formula; functional; remark; electron barrier from the first layer into the second [eV]
NaSbO3/SrxPb1−xTiO3 (x = 0.5) heterojunction, strained to Sr0.5Pb0.5TiO3 (001); an ML model of a dielectric-dependent hybrid + spin-orbit coupling; this method failed a lab check; 1.2
Sr0.5Ca0.5Hf0.25Sn0.75O3/KTa0.5Sb0.5O3 on KNbO3(001); an ML model of a dielectric-dependent hybrid + spin-orbit coupling; this method failed a lab check; -0.4
K0.5Ag0.5TaO3/LaGa0.5Sc0.5O3 on NaNbO3(001); an ML model of a dielectric-dependent hybrid + spin-orbit coupling; this method failed a lab check; 2.9
KTa0.25Nb0.75O3/NaSbO3 on KTaO3(001); an ML model of a dielectric-dependent hybrid + spin-orbit coupling; this method failed a lab check; -0.8
LaInO3/BaTiO3 heterojunction, strained to BaHf0.5Sn0.5O3 (001); an ML model of a dielectric-dependent hybrid + spin-orbit coupling; this method failed a lab check; -1.5
Sr0.5Pb0.5Zr0.75Hf0.25O3/PbHfO3 heterojunction, strained to LaScO3 (001); an ML model of a dielectric-dependent hybrid + spin-orbit coupling; this method failed a lab check; -0.8
KTa0.5Sb0.5O3/LaScO3 on SrZr0.75Sn0.25O3(001); an ML model of a dielectric-dependent hybrid + spin-orbit coupling; this method failed a lab check; 1.9
BaxSr1−xTiO3 (x = 0.5)/YAlO3 heterojunction, strained to LaAlO3 (001); an ML model of a dielectric-dependent hybrid + spin-orbit coupling; this method failed a lab check; 3.3
Y0.5Bi0.5Sc0.75Lu0.25O3/KTaxNb1−xO3 (x = 0.25) heterojunction, strained to LaGaO3 (001); an ML model of a dielectric-dependent hybrid + spin-orbit coupling; this method failed a lab check; -2.1
β-Ga2O3/β-Al0.75In0.5Ga0.75O3 heterojunction, strained to β-Al0.25Ga1.75O3 (−201); an ML model of a dielectric-dependent hybrid + spin-orbit coupling; this method failed a lab check; 0.2
LaScO3/NaxAg1−xSbO3 (x = 0.5) heterojunction, strained to LaScO3 (001); an ML model of a dielectric-dependent hybrid + spin-orbit coupling; this method failed a lab check; -4.0
KNbO3/SrZrxSn1−xO3 (x = 0.5) heterojunction, strained to K0.5Ag0.5Ta0.5Nb0.5O3 (001); an ML model of a dielectric-dependent hybrid + spin-orbit coupling; this method failed a lab check; 3.4